# Neural-network predictions for materials that may not exist (not first-principles results)

Compound	Space group	System	Theory	Remark	Result
Si (110)–La₂Ni₃ interface, with La segregated at the interface	-	-	ML-DFT (r2SCAN)	-	interface energy -1.32 J/m²
orthorhombic Nd₂Ga₂PbCl₁₀	Pnma	-	ML-r2SCAN+rVV10	without LO-TO splitting	top optical phonon 281 cm-1
a-Sc₀.₀₆Te₀.₆Se₀.₃₄	-	-	ML-r2SCAN+rVV10	a learned potential made the glass	formation energy -0.04 eV/atom
hexagonal Hf₃SnMo₂Ge₃(0001) surface	P6̄2m	-	ML-DFT (r2SCAN)	-	work function 4.41 eV
bromine in platinum at 750 K	-	-	ML-DFT (r2SCAN)	-	free energy of segregation to grain boundaries -0.95 eV
monoclinic Cd₂Hf₃O₈	C2/m	-	ML-DFT (r2SCAN)	-	estimated band gap 3.63 eV
cubic La₃Cu₃Bi₄	I4̄3d	Cr_{Cu}	ML-DD-RSH-CAM	further charges may be stable	transition level above valence band (+1/0) 0.13 eV
Cr (110)/PbO (001) interface	-	-	ML-r2SCAN+rVV10 with HSE06 band edges	-	electron barrier 0.54 eV